Machine-learning estimates, not calculations

ML-r2SCAN+rVV10 predicts that the tetragonal Pt2Si(112)/rhombohedral ScCl3(0001) interface (remark: this method failed a lab check: work of separation) has a W_sep of 0.29 J/m².

ML-r2SCAN+rVV10 gives the orthorhombic HfGe2(001)/cubic ScSb(100) interface a W_sep of 1.23 J/m².

ML-r2SCAN+rVV10 gives Pmmn Cu3Sn(001) on Cmcm CrB(111) a W_sep of 2.21 J/m².

ML-r2SCAN+rVV10 gives the tetragonal Nb3Si2(110)/cubic SrTe(100) interface (remark: this method failed a lab check: work of separation) a W_sep of 1.07 J/m².

ML-r2SCAN+rVV10 predicts that the tetragonal V8N(100)/orthorhombic LiB3O5(100) interface (remark: this method failed a lab check: work of separation) has a W_sep of 1.71 J/m².

ML-r2SCAN+rVV10 gives the cubic Cu3Au(100)/tetragonal Mg2NF(001) interface (remark: this method failed a lab check: work of separation) a W_sep of 1.45 J/m².

ML-r2SCAN+rVV10 gives Pt3Sn(111) on W5Si3(101) (W5Si3 structure) (remark: this method has passed no lab check, and failed one on pairs that react) a W_sep of 3.65 J/m².

ML-r2SCAN+rVV10 gives the rutile-type TiO2(101)/Ga(010) interface (remark: this method failed a lab check: a work of adhesion's change between two substrates) a W_sep of 0.9 J/m².

ML-r2SCAN+rVV10 predicts that the hexagonal CoSn(0001)/cubic GaSb(100) interface (remark: this method failed a lab check: work of separation) has a W_sep of 2.47 J/m².

ML-r2SCAN+rVV10 gives the cubic Co2MnGe(111)/orthorhombic Cu3Al(021) interface a W_sep of 3.79 J/m².

ML-r2SCAN+rVV10 gives the cubic LuN(100)/monoclinic Zn3Mo2O9(001) interface a W_sep of 1.54 J/m².

ML-r2SCAN+rVV10 predicts that the tetragonal V3S(100)/cubic Cu(100) interface has a W_sep of 2.81 J/m².